Estimates only: a machine-learned model predicted what each named method would give, and no value below is a calculation or measurement. Some random noise has been added.

For a system consisting of an interface between GdSi2 and Si(001) containing one Cr atom in an interstitial position (remark: an idealized interface), the ML-r²SCAN segregation energy is -1.37 eV.
The ML-HSE data give the binding energy (positive if they attract) (between neutral defects) for a Ti–As defect pair (Ti(W)–As(Se)) in 2H-WSe₂ as 0.5 eV.
[ML-r²SCAN] The minimum segregation energy (interface minus semiconductor interior, at the most favourable site) for Al occupying one Ge site at the interface of Ge(001) with an overlayer of YB2 (relaxed from COD 1510853) (remark: an idealized interface) is about -0.7 eV.
In this work, the E$_{bind}$ for neutral defects (energy released on pairing) for Cr$_{Sn}$-Sc$_{i}$ in rutile SnO$_2$ (P4$_2$/mnm) at the ML-HSE level is 2.4 eV.
Method: ML-HSE; property: binding energy (positive if they attract) (between neutral defects); structure: S(i)–Cu(i) in monoclinic Ga2O3; value: 2.12 eV.
With the ML-r²SCAN functional, the interfacial segregation energy for an interface between Ti3Rh5 and SiGe(001) containing S on the Si sublattice (remark: an idealized interface) works out to about -2.0 eV.
According to ML-r2SCAN+rVV10, the work of adhesion (energy per area to part the interface into relaxed surfaces, leaving the impurity where the energy is lower) for the Ag(111)/W2C(101) (ζ-Fe2N type) stack with Ti at a coverage of 2/3 ML between the layers (remark: this method has passed no lab check, and failed one on pairs that react) equals about 3.0 J m-2.
